## Al3Fe4Mo3PdPt4 [P63mc]
ML-DFT-r2SCAN results
formation enthalpy: -0.4 eV per atom

## Imma SiB3(110) on I-42d CuBS2(110)
ML-r2SCAN+rVV10 results
remark: this method failed a lab check
W_sep: 1.5 J m⁻²

## Bi2MnS4 [R-3m]
ML-r2SCAN+rVV10 results
m_h*: 1.2 mₑ

## amorphous Ge₀.₅₃In₀.₄₇O₁.₇₇
ML-r2SCAN+rVV10 results
remark: a learned potential made the glass
ΔE_form: -1.8 eV per atom